Properties predicted by machine learning for real and hypothetical materials.

Calculations on AsCl₆IRb₂ (111) in Fm-3m with ML-r2SCAN yield an ionization potential (IP) of 6.14 eV. Calculations on AlSb/In0.4375Ga0.5625As0.75Sb0.25 on In0.1875Al0.8125P(001) with ML-HSE06+SOC (remark: this method failed a lab check) yield a conduction band offset E_c(In₀.₄₃₇₅Ga₀.₅₆₂₅As₀.₇₅Sb₀.₂₅) − E_c(AlSb) of -0.02 eV. With ML-r2SCAN+rVV10, we obtain for As₃B₂H₅S₂ in P2₁ a valence-band hole effective mass of 1.71 m₀. With an ML model of a learned potential, we obtain for non-crystalline tin-antimony-tellurium-selenium (15 at.% Sn, 5 at.% Sb, 49 at.% Te and 31 at.% Se) a mass density of 5.36 g cm⁻³. With an ML model of a learned potential, we obtain for non-crystalline Si₂₃.₄La₉.₄Ti₃.₂O₅₆.₉N₇ a mass density of 3.62 g cm⁻³. With ML-r2SCAN+rVV10 with HSE06 band edges, we obtain for the LiBr(110) (Fm-3m)/ZnO(11-20) (P6₃mc) interface a valence band offset E_v(LiBr) − E_v(ZnO) of -0.06 eV. With ML-HSE06, we obtain for C₃S₃Ti₂V₄ in C2/c an estimated band gap of 0.00 eV. With ML-r2SCAN, we obtain for CLa₈Pd₂Ru in P-1 a ΔE_f of -0.37 eV per atom. Calculations on non-crystalline silicon-arsenic-tellurium-selenium (11 at.% Si, 42 at.% As, 24 at.% Te and 23 at.% Se) with an ML model of a learned potential yield a mass density of 4.39 g cm⁻³. With ML-r2SCAN with HSE06's shift, we obtain for non-crystalline Si₂₉Al₁₂.₄O₂₂.₂N₃₆.₃ (remark: a learned potential made the glass; this method failed a lab check) an estimated band gap energy by the Tauc method of 4.97 eV. Calculations on Sc₂SeSn in Pmmn with ML-r2SCAN yield a plasma energy ħω_p of 2.48 eV. With ML-r2SCAN, we obtain for YPt3 on InGaP2(110) an interfacial energy of 0.01 J/m2. Calculations on BiS₂ScSe in P2₁ with ML-optB86b-vdW yield an estimated band gap of 1.19 eV. Calculations on VTeF2 in Cmmm with ML-r2SCAN+U yield a ΔE_f of -2.06 eV per atom. Calculations on the Ru(10-11)/single-layer PbI₂ junction with ML-r2SCAN+rVV10 yield an energy per unit area to separate the interface into unrelaxed slabs of 1.14 J/m2. With ML-r2SCAN+U, we obtain for Ca₃O₆Ti₂ in Pmc2₁ a bulk modulus of 127 GPa.